# Approximate values from a learned model for materials that may not exist (not simulated directly)

* Rb<sub>2</sub>NaTlCl<sub>6</sub> (P2<sub>1</sub>/c): ML-r2SCAN+rVV10 compression modulus 22.3 GPa
* P<sub>2</sub>O<sub>5</sub> (C2/m): ML-r2SCAN electronic dielectric constant 2.57